Estimates for ideal, clean interfaces

At the ML-r2SCAN+rVV10 level, BaMoO₃(111)/NbSb₂(101̄) shows a work of separation of 2.44 J/m².
According to ML-r2SCAN+rVV10, LaOBr(001)/LaInO₃(100) has a work of separation of 0.45 J/m².
At the ML-r2SCAN+rVV10 level, NbGa₃(001)/BaHI(001) (remark: this method failed a lab check: work of separation) shows a work of separation of 0.29 J/m².
According to ML-r2SCAN+rVV10, Ag(001) on CoSi(001) (FeSi structure) (remark: this method has passed no lab check, and failed one on pairs that react) has a work of separation of 2.21 J/m².
At the ML-r2SCAN+rVV10 level, cubic ZnS(100)/SrBi₂Ta₂O₉(100) shows a work of separation of 1.54 J/m².
At the ML-r2SCAN+rVV10 level, Fd-3m Ti2C(111) on Fm-3m ThN(111) shows a work of separation of 3.94 J/m².
According to ML-r2SCAN+rVV10, Pb(001) on ZrC(110) (rock salt structure) (remark: this method has passed no lab check, and failed one on pairs that react) has a work of separation of 2.13 J/m².
At the ML-r2SCAN+rVV10 level, P6/mmm BaAg5(0001) on Im-3m Li(100) shows a work of separation of 1.59 J/m².
According to ML-r2SCAN+rVV10, HfN(100)/Nb₅Se₄(110) has a work of separation of 1.55 J/m².
According to ML-r2SCAN+rVV10, Ta(110)/Zr₅Te₆(101̄0) has a work of separation of 2.72 J/m².
According to ML-r2SCAN+rVV10, P-3m1 Ti2O(0001) on P63/mmc Zr2InN(0001) has a work of separation of 4.11 J/m².
According to ML-r2SCAN+rVV10, Pnma NdGaO3(100) on Cmc21 ZrGeTe4(010) has a work of separation of 0.45 J/m².
At the ML-r2SCAN+rVV10 level, Mo₃Ga(110)/InSe(0001) (P6₃/mmc) (remark: this method failed a lab check: work of separation) shows a work of separation of 2.13 J/m².
According to ML-r2SCAN+rVV10, Ni₃Si(100)/BiOF(001) (remark: this method failed a lab check: work of separation) has a work of separation of 1.06 J/m².
According to ML-r2SCAN+rVV10, R-3m CuInO2(01-12) on I41/amd ZrSiO4(100) has a work of separation of 1.4 J/m².
According to ML-r2SCAN+rVV10, Rh₂P(111)/TbZn(111) has a work of separation of 3.23 J/m².
According to ML-r2SCAN+rVV10, C2/c Pd5B2(100) on I4/m Ti5Te4(110) has a work of separation of 1.79 J/m².
At the ML-r2SCAN+rVV10 level, Cu(111)/Al(110) shows a work of separation of 2.67 J/m².
According to ML-r2SCAN+rVV10, PtGe₂(110)/VH₂(110) has a work of separation of 1.9 J/m².
At the ML-r2SCAN+rVV10 level, R-3m MgCN2(01-12) on I-42d MgGeAs2(100) shows a work of separation of 0.5 J/m².
According to ML-r2SCAN+rVV10, Ti₂AlC(0001)/Mg₂Ge(111) (remark: this method failed a lab check: work of separation) has a work of separation of 2.05 J/m².
At the ML-r2SCAN+rVV10 level, I4/mcm Ba3SiO5(112) on Fm-3m Ar(110) shows a work of separation of 0.16 J/m².
According to ML-r2SCAN+rVV10, I4/mmm In(101) on Pnma K2SO4(100) (remark: this method failed a lab check: work of separation) has a work of separation of 0.23 J/m².
At the ML-r2SCAN+rVV10 level, Ti₅Se₄(110)/SrBr₂(100) (remark: this method failed a lab check: work of separation) shows a work of separation of 0.54 J/m².
According to ML-r2SCAN+rVV10, ScAs(100)/MoN(101̄0) has a work of separation of 2.05 J/m².
At the ML-r2SCAN+rVV10 level, P-4m2 AlGaAs2(100) [zincblende (110)] on Fm-3m PbS(100) shows a work of separation of 0.52 J/m².
According to ML-r2SCAN+rVV10, MoP(101̄1)/BaSnO₃(100) (remark: this method failed a lab check: work of separation) has a work of separation of 2.19 J/m².
At the ML-r2SCAN+rVV10 level, K(110) on YOF(0001) (rhombohedral oxyfluoride structure) (remark: this method failed a lab check: a work of adhesion's change between two substrates) shows a work of separation of 0.42 J/m².
At the ML-r2SCAN+rVV10 level, HoHg(100)/B₆As(0001) (remark: this method failed a lab check: work of separation) shows a work of separation of 3.55 J/m².
At the ML-r2SCAN+rVV10 level, Ti₂AlC(0001)/Mo(110) shows a work of separation of 4.89 J/m².
According to ML-r2SCAN+rVV10, CrI₃(0001)/CaIn₂P₂(0001) has a work of separation of 0.47 J/m².
At the ML-r2SCAN+rVV10 level, ZrH₂(112)/LaZn(110) shows a work of separation of 1.81 J/m².